ML estimates for known or invented materials (not first-principles results):

RbCa(CO3)F (space group P-62m) / ML-r2SCAN and HSE06 / clamped-ion dielectric permittivity ε(∞) 2.29
Gd4N2S3 (space group P1) / ML-r2SCAN and r2SCAN+rVV10 / clamped-ion dielectric permittivity ε(∞) 6.39
triclinic RbBiBSbO5 (space group No. 2) / ML-r2SCAN meta-GGA / clamped-ion dielectric permittivity ε(∞) 3.63
Cs3Y(BO3)2 (space group P-3m1) / ML-r2SCAN meta-GGA / clamped-ion dielectric permittivity ε(∞) 2.96